ML estimates for materials that may not exist

When TbErAg2Se4 (Cmm2, #35) is calculated with ML-GW (G₀W₀@HSE06) (remark: 4f levels left out), the predicted band-gap energy is 2.25 eV.
When Co3Au on an alumina substrate is calculated with ML-r2SCAN (remark: a learned potential made the glass; this method failed a lab check), the gate electrode EWF is 4.63 eV.
When In0.25Ga0.75As0.1875Sb0.8125/In0.5625Al0.4375As on GaAs(001) is calculated with ML-HSE06 with spin–orbit coupling (remark: this method failed a lab check), the band offset VBM(first layer) − VBM(second layer) is 1.14 eV.
When Cu5Rh8 (I-43m) is calculated with ML-r2SCAN, the plasma energy ħω_p is 3.44 eV.